Machine-learning estimates for real and hypothetical materials (not simulated directly).

Task: estimate the ML-r2SCAN+U+rVV10 result for triclinic SnMn2CsBr8 (P1, triclinic).
Answer: formation energy with spin-orbit coupling -1.1 eV/atom

Task: estimate the ML-r²SCAN result for a-FeTiSi (atomic ratio Fe:Ti:Si = 54:41:5) (remark: a learned potential made the glass).
Answer: mean coordination 12

Task: estimate the ML-r²SCAN result for cubic Sn2K2O3 (I213, cubic).
Answer: largest shear thickness coupling k2 0 %

Q: What does ML-r²SCAN give for orthorhombic Sc4PTe3 (Cmmm, orthorhombic)?
A: The highest phonon frequency is 335 cm-1.

Task: estimate the ML-r²SCAN result for Co9Ir9InPdAl16 (Pmmm).
Answer: largest atomic moment 1.2 μB

Q: What does ML-r2SCAN+rVV10 give for tetragonal BaSr2SbN (P4/mmm, tetragonal)?
A: The hole mass (in the ab plane) is 0.29 m_e.

Q: What does ML-r²SCAN give for Mg2PdCr (P-42c)?
A: The least unscreened plasma energy over polarisations is 3.3 eV.

Task: estimate the ML-r2SCAN+rVV10 shifted to the HSE06 gap result for tetragonal Sr2KCl5 (I4/mcm, tetragonal).
Answer: refractive index at 589 nm 1.7